Surrogate-model predictions

Within ML-estimated r2SCAN+rVV10, Pd(111) on MgF2(110) (rutile structure) (remark: this method failed a lab check: a work of adhesion's change between two substrates) is found to have a work of separation of 0.64 J/m².
a thulium(101̄0)/Rb₂PtC₂(101̄0) junction was studied in ML-estimated r2SCAN+rVV10 (remark: this method failed a lab check: work of separation), where its work of separation equals 0.77 J/m².
a diyttrium carbide (0001)/SrTl(111) junction was studied in ML-estimated r2SCAN+rVV10, where its work of separation equals 1.64 J/m².
Within ML-estimated r2SCAN+rVV10, a potassium(111)/gallium phosphide (111)B junction (remark: this method failed a lab check: work of separation) is found to have a work of separation of 1.47 J/m².
a HoRh(110)/bismuth indate (100) junction was studied in ML-estimated r2SCAN+rVV10 (remark: this method failed a lab check: work of separation), where its work of separation equals 2.82 J/m².
a SrN₂O₆(110)/scandium(III) selenide (001) junction was studied in ML-estimated r2SCAN+rVV10, where its work of separation equals 0.62 J/m².
a HoRh(110)/platinum digermanide (110) junction was studied in ML-estimated r2SCAN+rVV10, where its work of separation equals 2.74 J/m².
Fm-3m HfC(100) on Pm-3m HoRh(110) was studied in ML-estimated r2SCAN+rVV10, where its work of separation equals 2.5 J/m².
a Cu₃Al(100)/yttrium dodecaboride (111) junction was studied in ML-estimated r2SCAN+rVV10, where its work of separation equals 4.22 J/m².
Within ML-estimated r2SCAN+rVV10, a dititanium carbide (100)/CdZnTe₂(001) [zincblende (100)] junction (remark: this method failed a lab check: work of separation) is found to have a work of separation of 1.67 J/m².
Immm Nb3B4(001) on R-3 ScCl3(0001) was studied in ML-estimated r2SCAN+rVV10 (remark: this method failed a lab check: work of separation), where its work of separation equals 0.61 J/m².
Within ML-estimated r2SCAN+rVV10, a tantalum nitride (101̄0) (P6̄2m)/beryllium oxide (101̄0) junction (remark: this method failed a lab check: work of separation) is found to have a work of separation of 1.5 J/m².
Within ML-estimated r2SCAN+rVV10, a tin(100)/NdZn(100) junction is found to have a work of separation of 2.13 J/m².
a gadolinium orthogallate (100)/potassium selenide (110) junction was studied in ML-estimated r2SCAN+rVV10, where its work of separation equals 1.03 J/m².
a HoRh(110)/silica(110) (I4̄2d) junction was studied in ML-estimated r2SCAN+rVV10 (remark: this method failed a lab check: work of separation), where its work of separation equals 2.61 J/m².
Within ML-estimated r2SCAN+rVV10, Fm-3m Ac(111) on Cmmm Nb5B6(010) is found to have a work of separation of 2.89 J/m².
Within ML-estimated r2SCAN+rVV10, a magnesium indium sulfide (100)/Cu₂HgGeS₄(001) junction is found to have a work of separation of 0.46 J/m².
Within ML-estimated r2SCAN+rVV10, Amm2 KNbO3(100) on Pbam Bi2Al4O9(001) is found to have a work of separation of 0.46 J/m².
Within ML-estimated r2SCAN+rVV10, a Ca₄P₂O(001)/Ba₂OTe(001) junction is found to have a work of separation of 0.43 J/m².
Within ML-estimated r2SCAN+rVV10, a zirconium dihydride (101)/ruthenium aluminide (110) junction is found to have a work of separation of 3.43 J/m².
Within ML-estimated r2SCAN+rVV10, a tantalum ditelluride (201̄)/niobium ditelluride (201̄) junction is found to have a work of separation of 0.43 J/m².
an YAg(100)/tetragonal zirconia(001) junction was studied in ML-estimated r2SCAN+rVV10 (remark: this method failed a lab check: work of separation), where its work of separation equals 2.82 J/m².
Within ML-estimated r2SCAN+rVV10, P-43m Cu3NbSe4(100) on P4/nmm LaSF(101) is found to have a work of separation of 0.93 J/m².
a Ta₃B₂(100)/AuSn(101̄0) junction was studied in ML-estimated r2SCAN+rVV10, where its work of separation equals 2.73 J/m².